{"compound": "melt-quenched amorphous As19Ge15In7Se59", "method": "ML-r2SCAN with HSE06's shift", "remark": "a learned potential made the glass; this method failed a lab check", "estimated optical band gap (Tauc) [eV]": 1.56}
{"compound": "LaInxY1−xO3 (x = 0.5)/SrZrxSn1−xO3 (x = 0.25) heterojunction, strained to NdScO3 (001)", "method": "an ML model of a dielectric-dependent hybrid + SOC", "remark": "this method failed a lab check", "conduction band step from LaIn0.5Y0.5O3 to SrZr0.25Sn0.75O3 [eV]": -1.56}
{"compound": "Rh2Si", "space_group": "Fm-3m", "method": "ML-r²SCAN", "direction-averaged coefficient of linear thermal expansion (CLTE) at 300 K [×10⁻⁶ K⁻¹]": 8.0}
{"compound": "W(110) on BaO(110) (rock salt structure)", "method": "ML-r2SCAN+rVV10 with HSE06 band edges", "E_c − E_F at the interface [eV]": -0.02}
{"compound": "CaGeLi2O4", "space_group": "I-42m", "method": "ML-HSE", "estimated energy band gap [eV]": 6.22}
{"compound": "HfSe2", "space_group": "P-3m1", "system": "Fe on Hf's site", "method": "ML-HSE", "remark": "further charges may be stable", "transition level ε(0/+1) measured from the VBM [eV]": 0.01}
{"compound": "AsLaO4", "space_group": "C2/c", "system": "neutral oxygen vacancy, O-rich growth conditions", "method": "ML-r²SCAN", "formation enthalpy [eV]": 2.48}
{"compound": "NiCo2Te4", "space_group": "Fd-3m", "method": "ML-r²SCAN", "electron-phonon resistivity at 300 K [μΩ·cm]": 38.8}
{"compound": "CdGa20P20S", "space_group": "P3", "system": "(10-12) surface", "method": "ML-r²SCAN", "valence band maximum below the vacuum level [eV]": 5.56}
{"compound": "Y9H14C10N9", "space_group": "P-3", "method": "ML-r²SCAN", "hole mass [m₀]": 2.59}
{"compound": "Cs2S4SmY (012) surface", "space_group": "Pmma", "method": "ML-r2SCAN+rVV10", "specific surface energy [J m⁻²]": 0.56}
{"compound": "melt-quenched amorphous Al0.56Si0.24La0.15Sc0.05O1.62", "method": "ML-r²SCAN", "remark": "a learned potential made the glass", "formation energy [eV per atom]": -3.21}
{"compound": "B3Cl5H11V", "space_group": "Pnma", "method": "ML-r2SCAN+U+rVV10", "electron effective mass m* [m₀]": 20.8}
{"compound": "Im-3m Mo(111) on Ia-3 Dy2O3(110)", "method": "ML-r2SCAN+rVV10", "remark": "this method failed a lab check", "work of separation per unit area [J m⁻²]": 2.04}
{"compound": "melt-quenched amorphous As46La22Sb32", "method": "ML-r2SCAN+rVV10", "remark": "a learned potential made the glass", "Young's modulus of elasticity [GPa]": 41.8}
{"compound": "AsBCaO5", "space_group": "C2/c", "method": "ML-r2SCAN+U", "hole mass [m₀]": 2.81}